Estimates, from a fitted model

Columns: ML-estimated lowest direct gap [eV]; ML-estimated formation enthalpy [eV/atom]
TaNi$_{2}$SbO$_{6}$ | 2.91 -1.92
Si$_{0.97}$Pb$_{0.03}$ | 1.28 0.00
Sr$_{0.54}$Ti$_{0.995}$Mn$_{0.005}$Pb$_{0.46}$O$_{3}$ [P4mm] | 3.63 -3.03
CuI$_{2}$O$_{5.8}$Sb$_{0.2}$ | 2.36 -0.54
CdCuC | 1.63 0.50
Rh(SiAs)$_{3}$ | 1.38 -0.37
PF3 [Ama2] | 8.23 -2.42
As$_{2}$Se$_{4.5}$S$_{0.5}$ | 1.83 -0.09